## Cs2TaO4 (Pnma)
ML-r²SCAN results
mean electron mass: 11.7 m_e

## Au (Fm-3m), dilute Mo solute
ML-r²SCAN results
heat of solution from its element: 1.35 eV